ML estimates (not calculations)

CaGe in Cmcm, orthorhombic; ML-r2SCAN; vibrational Helmholtz energy A_vib at 600 K -164 meV/atom
Sr5N2Se2 in C2/m, monoclinic; ML-r2SCAN; vibrational Helmholtz energy A_vib at 600 K -171 meV/atom
Al2BaTe4 in I422, tetragonal; ML-r2SCAN+rVV10; vibrational Helmholtz energy A_vib at 600 K -205 meV/atom
CaZnSSe in R3m, rhombohedral; ML-r2SCAN+rVV10; vibrational Helmholtz energy A_vib at 600 K -155 meV/atom